Estimated by a model fitted to DFT

[estimated r2SCAN+rVV10] tetragonal Ir3Si (110) on a tetragonal InBi (001) substrate: W_sep = 2.6 J/m2
[estimated r2SCAN+rVV10] TiO2 (112) [I4_1/amd] on an orthorhombic CoAsS (010) substrate: W_sep = 0.97 J/m2
[estimated r2SCAN+rVV10] hexagonal Tc (10-11) on a tetragonal CuAl2 (110) substrate: W_sep = 4.32 J/m2
[estimated r2SCAN+rVV10] WC-type MoP (0001) on a hexagonal Hf5Al3N (10-10) substrate: W_sep = 4.48 J/m2
[estimated r2SCAN+rVV10] monoclinic Pt3Si (10-1) on a cubic Xe (111) substrate (remark: this method failed a lab check: work of separation): W_sep = 0.28 J/m2
[estimated r2SCAN+rVV10] Pm-3m LaCd(111) on I4/mmm In(110): W_sep = 2.11 J/m2
[estimated r2SCAN+rVV10] Fm-3m LaMg3(100) on I-42m Cu2WS4(001) (remark: this method failed a lab check: work of separation): W_sep = 1.27 J/m2
[estimated r2SCAN+rVV10] interface between Pd (111) and Al-terminated Ti3AlC2 (0001) (remark: this method has passed no lab check, and failed one on pairs that react): W_sep = 4.67 J/m2